Estimated by a model fitted to DFT

Q: What does surrogate HSE give for C on Si's site next to In on C's site in 4H-SiC (P63mc)?
A: The binding energy (positive if they attract) (C_Si(0) + In_C(0) → C_Si–In_C(0)) is 2.14 eV.

Task: estimate the ML-HSE result for Cl on N's site next to a vacancy of N in wurtzite GaN (P63mc).
Answer: binding energy (positive if they attract) (Cl_N(+2) + v_N(+1) → Cl_N–v_N(+3)) -0.58 eV

Task: estimate the surrogate HSE result for Ta on Hf's site next to interstitial Na in HfO2 (Pca21) (remark: shallow levels aren't counted).
Answer: transition level above valence band (+1/0) 4.87 eV